Approximate values from a learned model (not calculations).

With ML-HSE, we obtain for rhombohedral RhNi₃NaCs₂Te₆ [R-3m, #166] a predicted smallest direct gap of 1.38 eV. Calculations on monoclinic Te₂ICl [C2/m, #12] with ML-HSE yield a predicted smallest direct gap of 1.45 eV. Calculations on trigonal Zn₂KRbAsP [P3m1, #156] with ML-HSE yield a predicted smallest direct gap of 1.31 eV. With ML-r²SCAN+U+rVV10, we obtain for IPO4 [Cmcm] a predicted smallest direct gap of 2.85 eV. With ML-r²SCAN, we obtain for triclinic La₄Te₄O₂₆S₄ [P-1, #2] a predicted smallest direct gap of 4.39 eV. Calculations on trigonal Sn₃La₄SrO₁₃ [P-3, #147] with ML-HSE yield a predicted smallest direct gap of 4.94 eV. With ML-r²SCANh, we obtain for triclinic BeZnGaAg₃Si₂Se₇S [P1, #1] a predicted smallest direct gap of 2.46 eV. With ML-r²SCAN+D4, we obtain for CsSbCl4 [P4/ncc] a predicted smallest direct gap of 2.97 eV. With ML-r²SCAN+rVV10, we obtain for tetragonal SnIn₂MgP₄ [I-42m, #121] a predicted smallest direct gap of 1.43 eV. With ML-r²SCAN, we obtain for orthorhombic CdCs₂F₄ [Cmm2, #35] a predicted smallest direct gap of 5.25 eV. Calculations on orthorhombic Gd₂Nd₂Li₃CsS₈ [Cmcm, #63] with ML-HSE (remark: 4f levels left out) yield a predicted smallest direct gap of 2.88 eV. With ML-HSE, we obtain for Eu2I3Br [P3m1] a predicted smallest direct gap of 3.00 eV.